amorphous Ga15Si14Te47Se24 was studied in ML-r2SCAN+D3 (remark: a learned potential made the glass), where its formation energy equals -0.19 eV/atom. Within ML-r²SCAN, amorphous Si50Mg43Sc7 oxynitride with 24% N (remark: a learned potential made the glass) is found to have a formation energy of -2.49 eV/atom. glassy Si0.88Al0.12O0.97N0.647 was studied in ML-r²SCAN (remark: a learned potential made the glass), where its formation energy equals -2.08 eV/atom. glassy 42.3La2O3·46.2SiO2·8.5Al2O3·3.1Sc2O3 was studied in ML-r²SCAN (remark: a learned potential made the glass), where its formation energy equals -3.46 eV/atom.